# Learned estimates of DFT results for possibly hypothetical materials

ML-r2SCAN+rVV10 run on KF(100)/tetragonal YSi₂(001) interface finished: shortest distance across = 2.04 Å
ML-r2SCAN+rVV10 run on P63/mmc MoTe2(0001) on I4/mcm Ba3SiO5(001) finished: shortest distance across = 3.30 Å
ML-r2SCAN+rVV10 run on CoSi₂(111)/LaPb₃(110) interface finished: shortest distance across = 2.73 Å
ML-r2SCAN+rVV10 run on MoO₃(100)/AgCd₂GaS₄(110) interface finished: shortest distance across = 2.46 Å